Calculated results with some random noise added

We ran approximate DFT-HSE06 on Al-site Ga adjacent to an Al vacancy (Ga_Al–V_Al) in theta-aluminium oxide (C2/m) and found that its pair binding energy for neutral defects (energy cost of separating the pair) is -0.45 eV.
We ran approximate DFT-HSE06 on Si-site B adjacent to Si-site Mg (B_Si–Mg_Si) in quartz (silicon(IV) oxide) (P3₂21) (remark: the host may rearrange around B_Si–Mg_Si(+2); the host may rearrange around Mg_Si(+1); a lower state of Mg_Si(+1) may be missing) and found that its pair binding energy for B_Si⁺ + Mg_Si⁺ ⇌ (B_Si–Mg_Si)²⁺ (energy cost of separating the pair) is 2.02 eV.
When Ti-site Mg adjacent to Ti-site Mg (Mg_Ti–Mg_Ti) in rutile (titanium(IV) oxide) is calculated with approximate DFT-HSE06 (remark: sensitive to the host's soft mode; the host may rearrange around Mg_Ti–Mg_Ti(0); Mg_Ti–Mg_Ti(-4) may not be converged), the (0/4-) thermodynamic transition level above the valence band edge is 0.37 eV.
We ran approximate DFT-HSE06 on F-site O adjacent to a F vacancy (O_F–V_F) in cubic calcium difluoride and found that its pair binding energy for O_F⁻ + V_F⁰ ⇌ (O_F–V_F)⁻ (energy cost of separating the pair) is -0.2 eV.
We ran approximate DFT-HSE06 on Hf-site Mg adjacent to interstitial H (Mg_Hf–Hᵢ) in orthorhombic hafnium dioxide (Pca2₁) (remark: the host may rearrange around Mg_Hf–H_i(+2); a lower state of Mg_Hf–H_i(+2) may be missing; the host may rearrange around Mg_Hf(+1)) and found that its pair binding energy for Mg_Hf⁺ + Hᵢ⁺ ⇌ (Mg_Hf–Hᵢ)²⁺ (energy cost of separating the pair) is 0.26 eV.
We ran approximate DFT-HSE06 on N-site As adjacent to interstitial H (As_N–Hᵢ) in wurtzite gallium mononitride (P6₃mc) and found that its (+/-) thermodynamic transition level above the valence band edge is 2.28 eV.
We ran approximate DFT-HSE06 on O-site F adjacent to O-site N (F_O–N_O) in cubic scandium(III) oxide (Ia3̄) and found that its pair binding energy for F_O⁺ + N_O²⁺ ⇌ (F_O–N_O)³⁺ (energy cost of separating the pair) is -0.5 eV.
We ran approximate DFT-HSE06 on substitutional As adjacent to substitutional N (As_Si–N_Si) in diamond cubic elemental silicon (Fd3̄m) and found that its pair binding energy for E_F at the VBM (energy cost of separating the pair) is 0.14 eV.